Task: estimate the ML-r2SCAN+rVV10 result for RbGaTe2 in C2/c (at 300 K).
Answer: frequency below which heat is carried (50%) 25.0 cm-1

Task: estimate the ML-r2SCAN+U result for monoclinic O6PdV2 in C2/c, no. 15 (absolute temperature 300 K).
Answer: frequency below which heat is carried (50%) 62.7 cm-1

Task: estimate the ML-DFT-r2SCAN result for triclinic B3BiIn2O9 in P-1, no. 2 (absolute temperature 300 K).
Answer: frequency below which heat is carried (50%) 50.8 cm-1

Q: What does ML-DFT-r2SCAN give for NASICON-type calcium titanium phosphate (absolute temperature 300 K)?
A: The frequency below which heat is carried (50%) is 101 cm-1.

Task: estimate the ML-DFT-r2SCAN result for La2YScS6 in P21/c (at 300 K).
Answer: frequency below which heat is carried (50%) 40.0 cm-1

Task: estimate the ML-DFT-r2SCAN result for orthorhombic BeCdS2 in Pna2_1, no. 33 (absolute temperature 300 K).
Answer: frequency below which heat is carried (50%) 36.4 cm-1

Q: What does ML-r2SCAN+U give for rhombohedral FeMg2O6P in R3, no. 146 (absolute temperature 300 K)?
A: The frequency below which heat is carried (50%) is 98 cm-1.

Q: What does ML-r2SCAN+rVV10 give for triclinic BaInMg2SbTe4 in P-1, no. 2 (absolute temperature 300 K)?
A: The frequency below which heat is carried (50%) is 25.5 cm-1.

Q: What does ML-DFT-r2SCAN give for orthorhombic Li2O6PV in Pna2_1, no. 33 (absolute temperature 300 K)?
A: The frequency below which heat is carried (50%) is 64.6 cm-1.

Q: What does ML-DFT-r2SCAN give for orthorhombic Ag7FeSe5 in Pca2_1, no. 29 (absolute temperature 300 K)?
A: The frequency below which heat is carried (50%) is 20.8 cm-1.

Q: What does ML-r2SCAN+rVV10 give for monoclinic AgAl3P2Te2 in P2/m, no. 10 (absolute temperature 300 K)?
A: The frequency below which heat is carried (50%) is 75.3 cm-1.

Q: What does ML-DFT-r2SCAN give for triclinic BaBi3IO14Se3Zn2 in P1, no. 1 (absolute temperature 300 K)?
A: The frequency below which heat is carried (50%) is 27.6 cm-1.

Task: estimate the ML-r2SCAN+U result for orthorhombic CoMn3O12S3 in Pbcm, no. 57 (absolute temperature 300 K).
Answer: frequency below which heat is carried (50%) 53.7 cm-1

Q: What does ML-r2SCAN+rVV10 give for monoclinic CdMg7P12PbSr7 in C2/m, no. 12 (absolute temperature 300 K)?
A: The frequency below which heat is carried (50%) is 45.5 cm-1.

Q: What does ML-DFT-r2SCAN give for BiAlWO6 in Pna21 (at 300 K)?
A: The frequency below which heat is carried (50%) is 52.0 cm-1.

Task: estimate the ML-r2SCAN+rVV10 result for orthorhombic Ag4Li6Se15Zr5 in Cmce, no. 64 (absolute temperature 300 K).
Answer: frequency below which heat is carried (50%) 27.9 cm-1